Estimates from a network trained on simulations (not simulated directly)

## Y-Hf-Co compound YHf₂Co₃ [P4/mmm]
ML-r²SCAN results
A_U: 0.040

## Sc-Co-Pt compound Sc₅CoPt₄ [P4/mmm]
ML-r²SCAN results
imaginary part of the dielectric constant due to interband transitions at 1.5 eV: 12.4

## KCaCrF₆ (potassium calcium chromium fluoride) [P3̄1c]
ML-r2SCAN+U shifted to the HSE06 gap results
Δn (long-wavelength limit): 0.0201

## Y3GaZn2 [P4/mmm]
ML-r²SCAN results
ħω_p (max): 3.71 eV

## La-Ti-Al-Ir compound La₃Ti₃Al₁₀Ir₂₄ [C2/m]
ML-r²SCAN results
binding energy per atom relative to free atoms (SOC included): 6.21 eV per atom

## Ge₄SiO₄TeS₅ [C222₁]
ML-r²SCAN results
volume: 24.8 Å^3/atom

## Th₆Fe₂Si₉Pd₆Ru₆ [Pc]
ML-r²SCAN results
resistivity–mean free path product along the best axis: 29.1 ×10⁻¹⁶ Ω m²

## FeCrSbO₆ [P4₂nm]
ML-HSE results
reflectance in the transparent region below the gap: 0.175

## CePt₂As (cerium platinum arsenide) [P6₂22]
ML-r²SCAN results
spin polarization ratio at the Fermi level: 50 %

## PdCu [Pm-3m]
ML-r²SCAN results
θ_Debye: 301 K

## Rb₂TiP₂H₄O₈ [P1]
ML-r²SCAN results
max. shear d coefficient: 13.6 pC/N

## Sr3Mg9Ga2 [Immm]
ML-r²SCAN results
ħω_p,min: 3.07 eV

## RbSrVIn₂TeO₁₀ [P2₁]
ML-r2SCAN shifted to the HSE06 gap results
predicted absorption onset energy minus bandgap: 0.219 eV

## Ca-Ag-Ga compound Ca₅AgGa₂ [I4/mcm]
ML-r²SCAN results
A_U: 1.56

## Sr₂LiCrO₃S [P4/nmm]
ML-r²SCAN results
energy width of the spin-wave spectrum: 17.5 meV

## Pd-Al-Sn compound Pd₆AlSn [P4/mmm]
ML-r²SCAN results
imaginary part of the dielectric constant due to interband transitions at 5 eV: 5.65

## Cmcm TaB(010) on Pm-3m SrTiO3(100)
ML-r2SCAN+rVV10 results
minimum interfacial distance: 2.03 Å

## BaCa2La15In6 [I4/mmm]
ML-r²SCAN results
product of resistivity and electron mean free path along the least favourable axis: 51 ×10⁻¹⁶ Ω m²

## Y2Pt4Ge3 [Cmce]
ML-r²SCAN results
absorption cross section per unit volume of a small sphere in water from 400 to 700 nm: 16.6 μm²/μm³

## NaHgOCl [Pmma]
ML-r2SCAN+rVV10 shifted to the HSE06 gap results
index of refraction for c-polarized light (589 nm): 1.95

## Y3Zn2Cd4Te6As3 [P-1]
ML-r2SCAN+rVV10 results
volume: 28.8 Å^3/atom

## Sc₈CuSe₄S₃ [R3̄m]
ML-r²SCAN results
hyperbolic window width: 0.000 eV

## Au-In-Ni compound AuIn₆Ni₂ [P4/mmm]
ML-r²SCAN results
Im(ε) at 633 nm: 25.7

## La3RhNTe [P21/m]
ML-r2SCAN+rVV10 results
calculated density: 6.67 g/cm³